# Neural-network predictions for materials that may not exist (not first-principles results)

ML-DFT (r2SCAN) gives CoHfSn14 (R3m) a bulk modulus B0 of 50 GPa.
ML-DFT (r2SCAN) gives amorphous Mo66Cu24Zn10 (remark: a learned potential made the glass; the modulus is about 15% above a fully relaxed glass's) an E of 148 GPa.
an ML model of a dielectric-dependent hybrid + spin-orbit coupling predicts that BaHfxTi1−xO3 (x = 0.75)/LaScO3, pseudomorphic on AgNb0.75Sb0.25O3(001) (remark: this method failed a lab check) has a valence band offset ΔEv (positive if lower in LaScO3) of -0.3 eV.
ML-r²SCAN+rVV10 with HSE06 band edges gives Ge(111) on a SiSe2(010) substrate a valence band offset ΔEv (positive if lower in SiSe2) of 1.9 eV.